## Ni3Be on amorphous ZrO2
ML-r2SCAN results
remark: a learned potential made the glass
unrelaxed work of separation: 2.4 J/m2